Estimated by a model fitted to DFT

With ML-estimated r²SCAN+rVV10, we obtain for a film of potassium bromide (100) on calcium fluoride (110) a separation work of 0.29 J/m².
Calculations on Pm-3m TbZn(110) on Fm-3m ThN(100) with ML-estimated r²SCAN+rVV10 yield a separation work of 2.01 J/m².